Pd₂CaSrSi₂ (P4mm, #99); ML-r²SCAN; transverse sound speed: 2.48 km/s
V₆Mg₄ON₁₂ (I4̄3m, #217); ML-r²SCAN; transverse sound speed: 3.92 km/s
In₆Ni₄Ba (P6̄m2, #187); ML-r²SCAN; transverse sound speed: 2.25 km/s
Ga₂PtCoFe₂Ti₂ (P4̄m2, #115); ML-r²SCAN; transverse sound speed: 3.03 km/s
Ti₃La₂Cs₂O₁₀ (I4/mmm, #139); ML-r²SCAN; transverse sound speed: 2.96 km/s
ZnPd₃Y₄ (P4/mmm, #123); ML-r²SCAN; transverse sound speed: 2.18 km/s
TiZrRa₃Ba₃Te₁₀ (P6̄2c, #190); ML-r2SCAN+rVV10; transverse sound speed: 1.69 km/s
RuFe₁₁ (Immm, #71); ML-r²SCAN; transverse sound speed: 2.88 km/s
Ga₂AlNb₃O₁₂ (Cmcm, #63); ML-r2SCAN+U; transverse sound speed: 4.30 km/s
Mo₂Co₈Zn₉Al₈ (P3̄, #147); ML-r²SCAN; transverse sound speed: 3.14 km/s
Sn₇CdTi₁₄Ca₃O₅₀ (P2/c, #13); ML-r²SCAN; transverse sound speed: 3.84 km/s
MgCu₆Y₄S₁₀ (P3m1, #156); ML-r²SCAN; transverse sound speed: 2.85 km/s
Zn₂AuLa₆ (P6̄2m, #189); ML-r²SCAN; transverse sound speed: 1.42 km/s
AgZnBa₆ (C2/m, #12); ML-r²SCAN; transverse sound speed: 1.31 km/s
ZnRuFeTi (I4̄m2, #119); ML-r²SCAN; transverse sound speed: 2.76 km/s
Ga₈Al₃Tb₃ (Immm, #71); ML-r²SCAN; transverse sound speed: 2.55 km/s